{"compound": "Zn3FeAl8Se16", "space_group": "P1", "method": "ML-DFT (r2SCAN)", "effective mass of electrons [m₀]": 10.4}
{"compound": "Zr4Ni3As8", "space_group": "P-4m2", "method": "ML-DFT (r2SCAN)", "B0 [GPa]": 130}